Estimated by a model fitted to DFT

{"formula": "4H-SiC", "case": "Si_C-K_Si", "xc": "surrogate HSE06 hybrid DFT", "E_b (positive if bound) for neutral pair from neutral constituents [eV]": 1.65}
{"formula": "HfO2", "sg": "Pca21", "case": "vacancy of Hf next to interstitial O", "xc": "ML-predicted HSE06 hybrid DFT", "E_b (positive if bound) for (V_Hf–O_i)⁴⁻ formed from V_Hf⁴⁻ + O_i⁰ [eV]": 1.3}
{"formula": "α-quartz GeO2", "sg": "P3121", "case": "Fe on Ge's site next to Y on Ge's site", "xc": "ML-predicted HSE06 hybrid DFT", "E_b (positive if bound) for Fermi level at the host's own trapped hole's level [eV]": -0.01}
{"formula": "MgO", "sg": "Fm-3m", "case": "Zr_Mg-Ga_O", "xc": "surrogate HSE06 hybrid DFT", "E_b (positive if bound) for (Ga_O–Zr_Mg)⁵⁺ formed from Ga_O³⁺ + Zr_Mg²⁺ [eV]": -1.65}
{"formula": "hexagonal GaN", "case": "interstitial vanadium atom paired with substitutional lithium on the gallium site", "xc": "ML-predicted HSE06 hybrid DFT", "E_b (positive if bound) for (Li_Ga–vanadium_i)⁰ formed from Li_Ga²⁻ + vanadium_i²⁺ [eV]": 3.19}
{"formula": "c-Si", "case": "interstitial vanadium atom paired with a substitutional boron atom", "xc": "estimated HSE06 hybrid DFT", "E_b (positive if bound) for (B_Si–vanadium_i)⁰ formed from B_Si⁻ + vanadium_i⁺ [eV]": 0.56}
{"formula": "zinc-blende InP", "sg": "F-43m", "case": "Na_In-Cd_In", "xc": "ML-HSE06 hybrid DFT", "E_b (positive if bound) for n-type limit, E_F = E_c [eV]": -0.59}
{"formula": "θ-Al2O3", "sg": "C2/m", "case": "Mn_i-La_Al", "xc": "ML-HSE06 hybrid DFT", "E_b (positive if bound) for (La_Al–Mn_i)²⁺ formed from La_Al⁰ + Mn_i²⁺ [eV]": 0.22}
{"formula": "diamond-cubic Ge", "sg": "Fd-3m", "case": "P on Ge's site next to Zn on Ge's site", "xc": "ML-HSE06 hybrid DFT", "E_b (positive if bound) for E_F = E_v + E_g/2 [eV]": 0.9}
{"formula": "B3 AlAs", "case": "O_As-Mg_Al", "xc": "ML-predicted HSE06 hybrid DFT", "E_b (positive if bound) for (Mg_Al–O_As)⁰ formed from Mg_Al⁻ + O_As⁺ [eV]": 1.39}
{"formula": "zinc-blende CdTe", "sg": "F-43m", "case": "Sn_Cd-O_Te", "xc": "surrogate HSE06 hybrid DFT", "E_b (positive if bound) for (O_Te–Sn_Cd)⁰ formed from O_Te⁰ + Sn_Cd⁰ [eV]": 0.54}
{"formula": "wurtzite AlN", "case": "Si_Al-Mn_Al", "xc": "ML-predicted HSE06 hybrid DFT", "E_b (positive if bound) for neutral pair from neutral constituents [eV]": 3.98}
{"formula": "quartz (SiO2)", "sg": "P3221", "case": "Na_i-F_i", "xc": "ML-predicted HSE06 hybrid DFT", "E_b (positive if bound) for neutral pair from neutral constituents [eV]": 6.76}
{"formula": "monoclinic ZrO2", "sg": "P21/c", "case": "Ba on Zr's site next to Mg on Zr's site", "xc": "ML-HSE06 hybrid DFT", "E_b (positive if bound) for (Ba_Zr–Mg_Zr)²⁻ formed from Ba_Zr⁰ + Mg_Zr²⁻ [eV]": 1.54}
{"formula": "hexagonal La2O3", "case": "Sr_La-F_O", "xc": "ML-estimated HSE06 hybrid DFT", "E_b (positive if bound) for (F_O–Sr_La)⁺ formed from F_O⁺ + Sr_La⁰ [eV]": 0.23}
{"formula": "zinc-blende ZnS", "case": "Cu_i-Ga_Zn", "xc": "estimated HSE06 hybrid DFT", "E_b (positive if bound) for neutral pair from neutral constituents [eV]": 1.39}
{"formula": "cubic ZnTe", "case": "O_i-S_Te", "xc": "surrogate HSE06 hybrid DFT", "E_b (positive if bound) for E_F = E_v + E_g/2 [eV]": 0.39}
{"formula": "beta-Si3N4", "sg": "P63/m", "case": "Zn_Si-C_N", "xc": "ML-predicted HSE06 hybrid DFT", "E_b (positive if bound) for (C_N–Zn_Si)³⁻ formed from C_N⁻ + Zn_Si²⁻ [eV]": -1.77}
{"formula": "rutile TiO2", "sg": "P42/mnm", "case": "F_i-Te_O", "xc": "ML-estimated HSE06 hybrid DFT", "E_b (positive if bound) for E_F = E_v + E_g/2 [eV]": 0.31}
{"formula": "2H-WSe2", "sg": "P63/mmc", "case": "vacancy of Se next to interstitial F", "xc": "surrogate HSE06 hybrid DFT", "E_b (positive if bound) for (V_Se–F_i)⁻ formed from V_Se⁰ + F_i⁻ [eV]": 0.77}
{"formula": "C", "sg": "Fd-3m", "case": "Ni_i-Be_C", "xc": "ML-predicted HSE06 hybrid DFT", "E_b (positive if bound) for (Be_C–Ni_i)⁺ formed from Be_C⁰ + Ni_i⁺ [eV]": 3.6}
{"formula": "zircon-type ZrSiO4", "case": "Sc_Si-La_Zr", "xc": "ML-estimated HSE06 hybrid DFT", "E_b (positive if bound) for (La_Zr–Sc_Si)²⁻ formed from La_Zr⁻ + Sc_Si⁻ [eV]": -0.29}